Estimates from a network trained on simulations for materials that may not exist

| Crystal | Symmetry | Method | Remark | Highest-frequency Γ mode without LO–TO splitting [cm-1] |
|---|---|---|---|---|
| orthorhombic NaCaFeF6 | P2_12_12_1 | ML-r2SCAN+U | without LO-TO splitting | 564 |